Surrogate-model predictions

[ML-predicted r2SCAN+rVV10] Co(0001) on NaCl(001) (rock salt structure) (remark: this method failed a lab check: a work of adhesion's change between two substrates): work of separation = 0.49 J/m²
[ML-predicted r2SCAN+rVV10] VNi3(001) on a LiBr(100) substrate (remark: this method failed a lab check: work of separation): work of separation = 0.63 J/m²
[ML-predicted r2SCAN+rVV10] Ag3PS4(100) on a BAs(100) substrate: work of separation = 1.32 J/m²
[ML-predicted r2SCAN+rVV10] LaMg3(111) on a Fe3C(010) substrate: work of separation = 2.44 J/m²
[ML-predicted r2SCAN+rVV10] SrNb4O6(001) on a PtSn(10-10) substrate: work of separation = 1.39 J/m²
[ML-predicted r2SCAN+rVV10] Rb2O(111) on an In4Se3(010) substrate: work of separation = 0.29 J/m²
[ML-predicted r2SCAN+rVV10] CdTe(111)A on a cubic ZrO2(111) substrate: work of separation = 0.39 J/m²
[ML-predicted r2SCAN+rVV10] Fm-3m LaH2(110) on R-3m LiPb(01-12): work of separation = 1.04 J/m²
[ML-predicted r2SCAN+rVV10] R-3m PtCoO2(0001) on R-3m YOF(0001) (remark: this method failed a lab check: work of separation): work of separation = 1.12 J/m²
[ML-predicted r2SCAN+rVV10] SiTe2(10-10) on a Mo2N(100) substrate: work of separation = 1.78 J/m²
[ML-predicted r2SCAN+rVV10] AuZn(110) on a Cr3Si(100) substrate: work of separation = 3.03 J/m²
[ML-predicted r2SCAN+rVV10] K(110)/corundum-structured Ga2O3(0001) interface (remark: this method failed a lab check: a work of adhesion's change between two substrates): work of separation = 1.38 J/m²
[ML-predicted r2SCAN+rVV10] R-3m RbErO2(0001) on P-3m1 Nd2O3(01-11): work of separation = 0.24 J/m²
[ML-predicted r2SCAN+rVV10] Ta(110) on a NiSi2(110) substrate: work of separation = 4.14 J/m²
[ML-predicted r2SCAN+rVV10] P4/mbm KAlF4(001) on Fm-3m KI(100): work of separation = 0.21 J/m²
[ML-predicted r2SCAN+rVV10] R32 Ni3Se2(10-11) on P4/mmm TaRu(111): work of separation = 2.93 J/m²
[ML-predicted r2SCAN+rVV10] Cu2CdSnTe4(001) on a RuTe2(110) substrate: work of separation = 0.58 J/m²
[ML-predicted r2SCAN+rVV10] I4/m Nb5Te4(110) on Im-3m V(110): work of separation = 2.37 J/m²
[ML-predicted r2SCAN+rVV10] Zr2Si(001) on a Mo(100) substrate: work of separation = 4.55 J/m²
[ML-predicted r2SCAN+rVV10] NbRh3(100) on a CuAlSe2(101) substrate (remark: this method failed a lab check: work of separation): work of separation = 2.22 J/m²
[ML-predicted r2SCAN+rVV10] R-3m Ge4As2Te7(0001) on Immm Rb2PtS2(011): work of separation = 0.31 J/m²
[ML-predicted r2SCAN+rVV10] Pr2O2Te(101) on an AlF3(01-12) substrate: work of separation = 0.39 J/m²
[ML-predicted r2SCAN+rVV10] HgPo(100) on a Ti3SiC2(10-12) substrate: work of separation = 1.5 J/m²
[ML-predicted r2SCAN+rVV10] P-3m1 BaMg2Bi2(10-11) on P63/mmc GaS(0001): work of separation = 0.33 J/m²
[ML-predicted r2SCAN+rVV10] NbTe2(20-1) on a Ru(10-11) substrate: work of separation = 2.14 J/m²
[ML-predicted r2SCAN+rVV10] PtGe2(101) on a CaCd2Sb2(10-11) substrate (remark: this method failed a lab check: work of separation): work of separation = 1.04 J/m²
[ML-predicted r2SCAN+rVV10] Mg(10-11) on a Pt(111) substrate: work of separation = 3.87 J/m²
[ML-predicted r2SCAN+rVV10] Im-3m Na(110) on P2/c InTaO4(110) (remark: this method failed a lab check: work of separation): work of separation = 2.13 J/m²
[ML-predicted r2SCAN+rVV10] Ti(0001) on a Si(100) substrate (remark: this method failed a lab check: work of separation): work of separation = 3.68 J/m²
[ML-predicted r2SCAN+rVV10] Ti4O5(100) on a BiSe2(10-1) substrate (remark: this method failed a lab check: work of separation): work of separation = 2.27 J/m²
[ML-predicted r2SCAN+rVV10] ErMg(100) on a LuPd(100) substrate: work of separation = 2.88 J/m²
[ML-predicted r2SCAN+rVV10] Ir2P(111) on a NbRu(111) substrate: work of separation = 5.09 J/m²